Estimates for ideal, clean interfaces

## film of cubic YZn (110) on cubic InP (110)
surrogate r²SCAN+rVV10 results
remark: this method failed a lab check: work of separation
work of interfacial separation: 1.9 J/m2

## film of tetragonal Hf3Ge2 (100) on tetragonal KAlF4 (001)
surrogate r²SCAN+rVV10 results
remark: this method failed a lab check: work of separation
work of interfacial separation: 0.67 J/m2

## film of hexagonal Ti (10-11) on rhombohedral RbDyO2 (10-14)
surrogate r²SCAN+rVV10 results
remark: this method failed a lab check: work of separation
work of interfacial separation: 1.9 J/m2

## P-6m2 WN(0001) on Pmc21 AlGaN2(100) [wurtzite (11-20)]
surrogate r²SCAN+rVV10 results
remark: this method failed a lab check: work of separation
work of interfacial separation: 4.4 J/m2

## film of tetragonal Ti5Te4 (110) on rhombohedral IrF3 (10-14)
surrogate r²SCAN+rVV10 results
remark: this method failed a lab check: work of separation
work of interfacial separation: 2.24 J/m2

## CuAu(101) on BaF2(110) (fluorite structure)
surrogate r²SCAN+rVV10 results
remark: this method failed a lab check: a work of adhesion's change between two substrates
work of separation (WoS): 0.44 J/m2

## film of tetragonal Nb4O5 (101) on 4H-CdBr2 (0001)
surrogate r²SCAN+rVV10 results
remark: this method failed a lab check: work of separation
work of interfacial separation: 0.68 J/m2

## film of rock-salt PaN (111) on hexagonal Nb3Se4 (11-20)
surrogate r²SCAN+rVV10 results
work of interfacial separation: 2.27 J/m2

## Ce (111)–BaO-terminated BaTiO3 (001) (cubic perovskite structure) interface
surrogate r²SCAN+rVV10 results
remark: this method failed a lab check: a work of adhesion's change between two substrates
work of separation (WoS): 1.1 J/m2

## Fddd TiGe2(010) on P63/mcm Ta5N6(0001)
surrogate r²SCAN+rVV10 results
work of interfacial separation: 2.6 J/m2

## film of hexagonal TaB2 (0001) on CrB-type TaB (010)
surrogate r²SCAN+rVV10 results
work of interfacial separation: 6.25 J/m2

## film of cubic LuPd (110) on hexagonal Co (10-11)
surrogate r²SCAN+rVV10 results
work of interfacial separation: 3.14 J/m2

## F-43m CdS(100) on P4/nmm AcOBr(001)
surrogate r²SCAN+rVV10 results
work of interfacial separation: 0.59 J/m2

## film of C40 TaGe2 (10-11) on hexagonal NiSb (10-11)
surrogate r²SCAN+rVV10 results
work of interfacial separation: 2.37 J/m2

## film of cubic AuZn (100) on hexagonal AuSn (0001)
surrogate r²SCAN+rVV10 results
work of interfacial separation: 2.27 J/m2

## film of orthorhombic InGaN2 (010) [wurtzite (10-10)] on hexagonal AlN (11-20)
surrogate r²SCAN+rVV10 results
work of interfacial separation: 2.1 J/m2

## film of MoSi2-type OsAl2 (101) on pyrite-type RuTe2 (111)
surrogate r²SCAN+rVV10 results
work of interfacial separation: 2.45 J/m2

## film of trigonal Ti2O (0001) on hexagonal perovskite Ba5Nb4O15 (0001)
surrogate r²SCAN+rVV10 results
remark: this method failed a lab check: work of separation
work of interfacial separation: 2.28 J/m2

## P-62m Pt2Ge(10-11) on Fm-3m YN(100)
surrogate r²SCAN+rVV10 results
remark: this method failed a lab check: work of separation
work of interfacial separation: 2.04 J/m2

## film of antifluorite Rh2P (111) on tetragonal Na2HgO2 (001)
surrogate r²SCAN+rVV10 results
remark: this method failed a lab check: work of separation
work of interfacial separation: 0.72 J/m2

## film of tetragonal NbAs (001) on tetragonal CuAl2 (110)
surrogate r²SCAN+rVV10 results
work of interfacial separation: 3.68 J/m2

## film of hexagonal TaSi2 (0001) on orthorhombic Fe3C (110)
surrogate r²SCAN+rVV10 results
work of interfacial separation: 4.62 J/m2

## film of hexagonal Hf5Al3N (10-10) on orthorhombic LiC (101)
surrogate r²SCAN+rVV10 results
remark: this method failed a lab check: work of separation
work of interfacial separation: 1.16 J/m2

## CuZn (110)–Si3N4 (10−10) (β-silicon nitride structure) interface
surrogate r²SCAN+rVV10 results
remark: this method failed its lab check
work of separation (WoS): 1.56 J/m2